According to ML-GW (G0W0 from r²SCAN), TiSi2N4 (space group R-3m) has a predicted energy gap of 2.36 eV.
At the ML model of a dielectric-dependent hybrid + SOC level, the Ba0.5Ca0.5Sn0.75Ti0.25O3/Bi0.5La0.5InO3 heterojunction, (001) orientation, at the in-plane lattice constant of SrTiO3 (remark: this method failed a lab check) shows a conduction band offset Ec(second layer) − Ec(first layer) of 0.22 eV.
According to ML-r2SCAN meta-GGA, La2AlPd3Sb4 (space group P-4m2) has a ΔEf of -0.84 eV per atom.
At the ML-r2SCAN meta-GGA level, the (113) surface of Ba2NiAu (space group Amm2) shows a work function Φ of 2.30 eV.
According to ML-r²SCAN+rVV10, BaAg3Te12Pd4O (space group I41md) has a plasma frequency of 2.53 eV.
According to ML-r2SCAN meta-GGA, a dilute Ge solute in Ti (space group Im-3m) has an enthalpy of dissolution of the solute from its elemental form of -1.48 eV.
At the ML model of a dielectric-dependent hybrid + SOC level, the PbSnO3/LaGa0.75Al0.25O3 heterojunction, (001) orientation, at the in-plane lattice constant of LaAlO3 (remark: this method failed a lab check) shows a conduction band offset Ec(second layer) − Ec(first layer) of 1.84 eV.
According to ML-r2SCAN meta-GGA, Cu7O18P4Sr (space group No. 6) has an electron effective mass m* of 10.9 m_0.
At the ML model of the study of adsorption in HSE06 (starting from r²SCAN's structures) level, the (101) surface of Ca5Cu2Cd (space group I4/mcm) shows a COOH adsorption energy (HSE06) of -2.26 eV.
At the ML-r²SCAN+rVV10, averaged at 300 K level, BeO2Sr (space group No. 122) shows a ⟨mh*⟩ of 1.89 m_0.
According to ML-r2SCAN meta-GGA, BaO11Si5 (space group No. 15) has a predicted energy gap of 5.59 eV.
At the ML-RPBE level, the (110) surface of MnCo5In4 (space group P4/mmm) shows an Ead of C using RPBE of 1.23 eV.